Surrogate-model predictions

We ran estimated r2SCAN on Mo on the C site paired with a C vacancy carrying total charge -2 in 4H-SiC and found that its migration barrier is 4.35 eV.